C9H4Cl3IO [P-1, #2] | ML-DFT-HSE06 | estimated electronic band gap 3.77 eV
Zn0.5Cd0.375Mg0.125S/In0.5Al0.4375Ga0.0625P heterojunction, pseudomorphic on InP(001) | ML-HSE06 + spin-orbit coupling (remark: this method failed a lab check) | valence band offset (Zn0.5Cd0.375Mg0.125S relative to In0.5Al0.4375Ga0.0625P) -0.80 eV
Cu21Ni46P11Zr22 glass | ML-DFT-r2SCAN (remark: a learned potential made the glass) | dens. 7.89 g/cm^3
amorphous Al0.46Hf0.2La0.19P0.15O1.75 | ML-DFT-r2SCAN (remark: a learned potential made the glass) | static dielectric constant ε0 12.3
K2MgTe2(010) surface [Cmc21, #36] | ML-RPBE | RPBE adsorption energy of H 1.67 eV
Ta(110) on La2SiO5(−101) (X1 oxyorthosilicate structure) | ML-r2SCAN+rVV10 with HSE06 band edges | n-type SBH 2.02 eV
amorphous TaSiYTiOxNy (Ta:Si:Y:Ti = 55:29:9:7, O:N = 69:31) | ML-DFT-HSE06 (remark: a learned potential made the glass) | estimated band gap including tail states 3.32 eV
MgNiAl4O8 [R3m, #160] | ML-r2SCAN+U | conduction-band effective mass 2.34 m₀